Pd₃LaBa₈Se₇S₄ (space group Amm2) / ML-r2SCAN+rVV10 / intraband plasma frequency: 1.19 eV
Zr2PdP (space group Cmcm) / ML-r2SCAN / intraband plasma frequency: 3.32 eV
ZnPt5Ag2 (space group I4/mmm) / ML-r2SCAN / intraband plasma frequency: 4.61 eV
Pd₂Ni₁₂In₄Zn₉ (space group Imm2) / ML-r2SCAN / intraband plasma frequency: 4.60 eV
Pt₃InTi₃Sc (space group Imm2) / ML-r2SCAN / intraband plasma frequency: 2.24 eV
Co₁₀ScLa (space group Pmmm) / ML-r2SCAN / intraband plasma frequency: 3.63 eV
HfZr₂SnP₆Au₂ (space group P-3m1) / ML-r2SCAN / intraband plasma frequency: 2.66 eV
Ga₂₃BeRu₈ (space group C2/m) / ML-r2SCAN / intraband plasma frequency: 2.20 eV
Pt₉IrCr₂ (space group P4/mmm) / ML-r2SCAN / intraband plasma frequency: 4.64 eV
Mg2AlFe9Ge2Rh (space group I4mm) / ML-r2SCAN / intraband plasma frequency: 3.63 eV
CuGe₅₃ (space group F-43m) / ML-r2SCAN / intraband plasma frequency: 1.82 eV
LaIr4Si6 (space group I-42m) / ML-r2SCAN / intraband plasma frequency: 2.84 eV